Rough figures, taken from calculations and perturbed at random

B migration by the interstitial mechanism in Ag (space group Fm-3m) (fcc) was studied in approximate r2SCAN, where its hopping barrier for long-range diffusion (in all three dimensions) equals 0.54 eV.
A complex of In replacing a Ga atom and substitutional N on the O sublattice in β-Ga2O3 was studied in approximate HSE06, where its neutral complex dissociation energy equals 0.33 eV.